Estimated by a model fitted to DFT

Calculations on Ru5Si3(010) grown on CrSi2(10-10) with ML-predicted r2SCAN+rVV10 (remark: this method failed a lab check: work of separation) yield a work of interfacial separation of 4.94 J m⁻².

With ML-predicted r2SCAN+rVV10, we obtain for P213 FeSi(110) on F-43m BeSe(110) a work of interfacial separation of 0.91 J m⁻².

Calculations on HoRh(100) grown on BaSi2O5(100) with ML-predicted r2SCAN+rVV10 (remark: this method failed a lab check: work of separation) yield a work of interfacial separation of 0.76 J m⁻².

With ML-predicted r2SCAN+rVV10, we obtain for C2/m TiO(001) on P21 HfZrO4(10-2) [ferroelectric hafnia (210)] (remark: this method failed a lab check: work of separation) a work of interfacial separation of 2.31 J m⁻².

Calculations on LaCuO3(10-14) grown on cubic ZnS(110) with ML-predicted r2SCAN+rVV10 (remark: this method failed a lab check: work of separation) yield a work of interfacial separation of 1.21 J m⁻².

Calculations on Co2MnSi(211) grown on tetragonal YSi2(103) with ML-predicted r2SCAN+rVV10 yield a work of interfacial separation of 3.04 J m⁻².

Calculations on P-6m2 ZrTe(10-10) on I4/m Nb5Te4(110) with ML-predicted r2SCAN+rVV10 yield a work of interfacial separation of 0.46 J m⁻².

With ML-predicted r2SCAN+rVV10, we obtain for Os(0001) on ZnF2(110) (rutile structure) (remark: this method failed a lab check: a work of adhesion's change between two substrates) a work of separation (WoS) of 0.82 J m⁻².